Sn2Ge (C2/m) by ML-r2SCAN -> bulk elastic modulus 50.9 GPa
Sr2Er2Cr3FeO11 (Cm) by ML-r²SCAN+U+rVV10 -> avg. mh* 4.5 mₑ
Al4MoCo3 (P4/mmm) by ML-r2SCAN -> rigidity modulus 109 GPa
Ta25Ti3V4Fe (No. 127), (110) surface plane by ML-r2SCAN -> WF 4.11 eV
K2Zn5Ga3 (No. 115) by ML-r2SCAN -> ωp 5.01 eV
LiCuO (No. 139), Cu-site La (LaCu) by ML-r²SCAN with HSE06 band edges (remark: further charges may be stable) -> ε(+/0) − Ev 1.86 eV
InP (001)/Mo interface by ML-r2SCAN -> energy per unit interface area 0.66 J/m^2
PdMn6Sb6 (No. 191), (Pd_Sb + Sb_Pd) defect complex, charge: 0 by ML-r2SCAN -> formation energy of a close antisite pair 1.65 eV
Sr3Bi5 (No. 63), V_Bi migration, path: the easiest by ML-r²SCAN on a learned potential's paths -> migration barrier 0.35 eV
In5Sb3Te3 (No. 25) by ML-r²SCAN+rVV10 -> bulk elastic modulus 31.5 GPa
6H-SiC (0001)/BeCo interface by ML-r²SCAN with HSE06 band edges (remark: this method failed a lab check) -> electron barrier height 0.92 eV
SiGe (001)/V3Sn interface by ML-r²SCAN with HSE06 band edges (remark: this method failed a lab check) -> electron barrier height 0.62 eV
BiSnSbO6 (No. 163), Sn-site Nb (NbSn) by ML-DD-RSH-CAM (remark: further charges may be stable) -> ε(0/−) − Ev 3.88 eV
Ni3Sb4O6F6 (No. 217) by ML-HSE06 -> estimated energy gap 4.33 eV
GaTaO4 (No. 13), Ga-site Cr (CrGa) by ML-r²SCAN with HSE06 band edges (remark: further charges may be stable) -> ε(+/0) − Ev 1.82 eV
Y2Hf2O7 (No. 227), (311) surface plane by ML-r2SCAN -> surface energy per unit area 1.52 J/m^2
NdVSe2O2 (P-1), (20-3) surface, from the bulk band edges by ML-HSE06 (remark: 4f levels left out) -> ionization potential 6.46 eV
Fe (No. 229), Te at infinite dilution by ML-r2SCAN -> enthalpy of dissolution of the solute from its elemental form 1.41 eV
melt-quenched amorphous AlTaOx (Al:Ta = 85:15) by an ML model of a learned potential -> dens. 4.02 g/cm^3
UGa2Si2 (No. 225) by ML-r2SCAN -> bulk elastic modulus 87 GPa
AlO1.29N0.14/WSe2 monolayer by ML-r²SCAN with hybrid band edges (remark: a learned potential made the glass; this method failed a lab check) -> conduction band discontinuity ΔEc (positive if higher in Al1O1.29N0.14) 1.23 eV
EuSn2SSe2 (No. 164), (01-12) surface plane by ML-r²SCAN+rVV10 -> surface energy per unit area 0.37 J/m^2
AcZnGaAs3Rh (No. 216) by ML-r²SCAN+rVV10 -> estimated energy gap 0.00 eV
Sb (0001) on a ZnF2 (100) substrate by ML-r²SCAN+rVV10 (remark: this method failed a lab check) -> work of interfacial separation 0.24 J/m^2